Estimated by a model fitted to DFT

## P4/mmm PdHg(101) deposited on P6_3/mmc Zr(10-11)
ML-predicted r²SCAN+rVV10 results
interface separation energy: 3.15 J m⁻²

## P6/mmm NdGa2(10-12) deposited on P4mm BaTiO3(110)
ML-predicted r²SCAN+rVV10 results
remark: this method failed a lab check: work of separation
interface separation energy: 1.81 J m⁻²

## Pd(111) on Mo2B(101) (CuAl2 structure)
ML-predicted r²SCAN+rVV10 results
remark: this method has passed no lab check, and failed one on pairs that react
work of interfacial separation per unit area: 4.53 J m⁻²

## Pm-3m SrTl(111) deposited on F-43m BeTe(110)
ML-predicted r²SCAN+rVV10 results
remark: this method failed a lab check: work of separation
interface separation energy: 0.59 J m⁻²

## I4/mmm ZrAl3(001) deposited on C2/m Al2O3(100)
ML-predicted r²SCAN+rVV10 results
remark: this method failed a lab check: work of separation
interface separation energy: 0.74 J m⁻²

## R-3m PdCoO2(01-12) deposited on Fm-3m CaSe(100)
ML-predicted r²SCAN+rVV10 results
remark: this method failed a lab check: work of separation
interface separation energy: 0.85 J m⁻²

## P41212 Ti5Si4(101) on Pm-3m LaSn3(100)
ML-predicted r²SCAN+rVV10 results
interface separation energy: 2.36 J m⁻²

## P6/mmm YGa2(11-20) deposited on Ibam Ba2ZnSb2(010)
ML-predicted r²SCAN+rVV10 results
remark: this method failed a lab check: work of separation
interface separation energy: 0.97 J m⁻²

## P-42_1c Pd4S(100) deposited on P-3m1 MgO2H2(0001)
ML-predicted r²SCAN+rVV10 results
remark: this method failed a lab check: work of separation
interface separation energy: 0.73 J m⁻²

## Fd-3m YPt2(110) on Cmcm BaPd(010)
ML-predicted r²SCAN+rVV10 results
interface separation energy: 2 J m⁻²

## Im-3m Nb(110) deposited on Pnma PtGe(011)
ML-predicted r²SCAN+rVV10 results
interface separation energy: 3.42 J m⁻²

## Fm-3m Pd(111) deposited on Fd-3m ZnAl2S4(110)
ML-predicted r²SCAN+rVV10 results
remark: this method failed a lab check: work of separation
interface separation energy: 1.56 J m⁻²

## P4/mmm NbIr(100) deposited on P4/nmm ZrS(001)
ML-predicted r²SCAN+rVV10 results
interface separation energy: 2.27 J m⁻²

## Pnma Pd3B(001) on Pm-3m NbRh3(100)
ML-predicted r²SCAN+rVV10 results
interface separation energy: 4.05 J m⁻²

## P42/mnm CoGa3(100) on P4mm BaTiO3(100)
ML-predicted r²SCAN+rVV10 results
remark: this method failed a lab check: work of separation
interface separation energy: 1.65 J m⁻²

## Pm-3m YMg(111) deposited on Fd-3m LaPt2(111)
ML-predicted r²SCAN+rVV10 results
interface separation energy: 3.19 J m⁻²

## I4/mmm SrGa4(103) deposited on P4/mmm MnIr(110)
ML-predicted r²SCAN+rVV10 results
interface separation energy: 2.96 J m⁻²

## F-43m GaN(100) deposited on R-3m NaScO2(10-14)
ML-predicted r²SCAN+rVV10 results
interface separation energy: 1.54 J m⁻²

## P4_2/mnm IrO2(110) deposited on Pm-3m KHgF3(110)
ML-predicted r²SCAN+rVV10 results
remark: this method failed a lab check: work of separation
interface separation energy: 2.11 J m⁻²

## Pm-3n Nb3Ge(111) deposited on I4/mmm Ba4As2O(001)
ML-predicted r²SCAN+rVV10 results
remark: this method failed a lab check: work of separation
interface separation energy: 1.43 J m⁻²

## I4/mmm NbGa3(112) deposited on Pnma Ru4Si3(001)
ML-predicted r²SCAN+rVV10 results
interface separation energy: 3.47 J m⁻²

## Fm-3m VN(100) deposited on P2_1/c MoO2(10-1)
ML-predicted r²SCAN+rVV10 results
interface separation energy: 1.72 J m⁻²

## Pmmn Cu3Sn(001) deposited on F-43m ZnS(100)
ML-predicted r²SCAN+rVV10 results
remark: this method failed a lab check: work of separation
interface separation energy: 0.89 J m⁻²

## Pmmn Cu3Al(001) deposited on P2_1/c BaO2H2(001)
ML-predicted r²SCAN+rVV10 results
remark: this method failed a lab check: work of separation
interface separation energy: 0.87 J m⁻²